# Properties predicted by machine learning for possibly hypothetical materials (not first-principles results)

## Ca2Ag3In4Al [#115]
ML-DFT-r2SCAN results
spectral reflectance R(λ) at 450 nm: 53.0 %

## ZrPt5Zn2 [#55]
ML-DFT-r2SCAN results
spectral reflectance R(λ) at 450 nm: 59.5 %

## CsIrAs [#129]
ML-DFT-r2SCAN results
spectral reflectance R(λ) at 450 nm: 29.2 %

## CaLaMgSn [#216]
ML-DFT-r2SCAN results
spectral reflectance R(λ) at 450 nm: 57.1 %